Approximate values from a learned model for materials that may not exist.

Task: estimate the ML-r²SCAN+rVV10 result for the (0001) facet of LiMgZnTe3 [P-3m1, trigonal].
Answer: surface formation energy 0.18 J/m^2

Q: What does ML-HSE06 + SOC give for the Al0.1875Ga0.8125As/In0.3125Al0.6875As0.75P0.25 interface (substrate: GaAs(001)) (remark: this method failed a lab check)?
A: The VBO (first layer − the second layer) is 0.28 eV.